Machine-learning estimates, not calculations

zinc-blende GaP [F-43m], F on P's site next to interstitial O
functional: estimated HSE06
binding energy (positive if they attract) (F_P(0) + O_i(0) → F_P–O_i(0)): 1.04 eV

TiSi2 [Fddd], vacancy-assisted diffusion of substitutional Co on Si sites, C54
functional: estimated r²SCAN
migration barrier: 1.28 eV

SnO [P4/nmm], Ti migration by the interstitial mechanism, tetragonal, charge +2
functional: ML-estimated HSE06
migration barrier: 1.1 eV

quartz (SiO2) [P3221], Cu_i-Ba_Si
functional: surrogate HSE06
remark: shallow levels aren't counted
transition level below conduction band (+2/+1): 7.22 eV

β-Ga2O3 [C2/m], Be on Ga's site next to Y on Ga's site
functional: ML-estimated HSE06
binding energy (positive if they attract) (Fermi level at mid-gap): 0.26 eV

rhombohedral perovskite LaAlO3, Mo_La-Ca_La
functional: estimated HSE06
binding energy (positive if they attract) (Ca_La(-1) + Mo_La(0) → Ca_La–Mo_La(-1)): 0.05 eV

monoclinic HfO2 [P21/c], As on O's site next to Mo on Hf's site
functional: ML-estimated HSE06
remark: shallow levels aren't counted
transition level above valence band (+5/+3): 1.6 eV

sapphire (Al2O3), V_Al-Se_O
functional: surrogate HSE06
binding energy (positive if they attract) (Se_O(+2) + v_Al(+2) → Se_O–v_Al(+4)): 5.48 eV

YF3 [Pnma], Pd diffusing interstitially, orthorhombic, q = +1
functional: estimated r²SCAN
migration barrier: 1.27 eV

beta-Si3N4 [P63/m], Si_i-Ag_Si
functional: ML-predicted HSE06
remark: shallow levels aren't counted
transition level above valence band (0/-1): 2.93 eV

4H-SiC [P63mc], interstitial Co next to interstitial F
functional: ML-predicted HSE06
binding energy (positive if they attract) (Co_i(+2) + F_i(-1) → Co_i–F_i(+1)): 1.53 eV

InP, P_i-K_i
functional: ML-predicted HSE06
binding energy (positive if they attract) (between neutral defects): 0.87 eV

ZnO, Zn_i-Cl_i
functional: ML-HSE06
binding energy (positive if they attract) (Cl_i(+1) + Zn_i(+2) → Cl_i–Zn_i(+3)): -0.78 eV

rutile TiO2 [P42/mnm], Nb on Ti's site next to S on O's site
functional: surrogate HSE06
binding energy (positive if they attract) (Nb_Ti(+1) + S_O(+2) → Nb_Ti–S_O(+3)): -0.13 eV

bixbyite In2O3 [Ia-3], Zr_In-Ca_In
functional: ML-HSE06
binding energy (positive if they attract) (Ca_In(-1) + Zr_In(+1) → Ca_In–Zr_In(0)): 0.54 eV

cubic Sc2O3, Na_i-Co_i
functional: ML-HSE06
binding energy (positive if they attract) (Co_i(+1) + Na_i(+1) → Co_i–Na_i(+2)): -0.1 eV

diamond cubic Si [Fd-3m], Pt on Si's site next to Sr on Si's site
functional: estimated HSE06
remark: shallow levels aren't counted
transition level above valence band (+1/0): 0.29 eV

AlN, P_Al-Ca_Al
functional: ML-predicted HSE06
binding energy (positive if they attract) (Ca_Al(-1) + P_Al(-2) → Ca_Al–P_Al(-3)): -0.36 eV

LiTaO3 [R3c], Sb diffusing interstitially, rhombohedral, q = -1
functional: ML-r²SCAN
migration barrier: 0.76 eV

ceria (CeO2), Sc_Ce-C_O
functional: estimated HSE06
remark: shallow levels aren't counted
transition level above valence band (+3/+1): 2.45 eV

2H-WS2, Ti_W-La_W
functional: surrogate HSE06
binding energy (positive if they attract) (La_W(0) + Ti_W(0) → La_W–Ti_W(0)): 1.01 eV

C [Fd-3m], vanadium substitutional paired with a Mg substitutional
functional: estimated HSE06
binding energy (positive if they attract) (between neutral defects): 4.68 eV

fluorite CaF2, S_F-N_F
functional: surrogate HSE06
binding energy (positive if they attract) (between neutral defects): 3.19 eV

zinc blende Si0.5Ge0.5 [F-43m], V_Ge-Be_Si, compositionally ordered alloy
functional: ML-predicted HSE06
remark: shallow levels aren't counted
transition level above valence band (0/-1): 0.15 eV

zinc-blende AlAs [F-43m], Na on Al's site next to interstitial Fe
functional: ML-HSE06
remark: shallow levels aren't counted
transition level above valence band (0/-1): 0.97 eV

InGaZnO4 [P2/m], N_i-Si_Zn, compositionally ordered alloy
functional: ML-estimated HSE06
binding energy (positive if they attract) (between neutral defects): 2.13 eV

monoclinic ZrO2 [P21/c], vacancy of Zr next to interstitial Na
functional: estimated HSE06
remark: shallow levels aren't counted
transition level below conduction band (+1/-1): 3.64 eV

ZnS [F-43m], Ni diffusing interstitially, zinc-blende, q = +2
functional: ML-predicted r²SCAN
migration barrier: 0.62 eV

BN [F-43m], La on B's site next to interstitial H
functional: ML-estimated HSE06
remark: shallow levels aren't counted
transition level above valence band (+1/-1): 4.31 eV

2H-MoS2 [P63/mmc], Li on Mo's site next to Nb on Mo's site
functional: surrogate HSE06
binding energy (positive if they attract) (between neutral defects): 0.4 eV

HfSiO4 [I41/amd], Ta diffusing interstitially, zircon-type, q = +3
functional: surrogate HSE06
migration barrier: 0.64 eV

wurtzite BeO, N_O-Mg_Be
functional: ML-estimated HSE06
remark: shallow levels aren't counted
transition level above valence band (+3/+1): 0.58 eV